crystal & space group & theory & absorptive part ε$_2$ of the complex permittivity for 633 nm light \\
\hline
MgSc$_{12}$InGe$_5$Au$_5$ & P6/mmm, #191 & ML-r2SCAN meta-GGA & 17 \\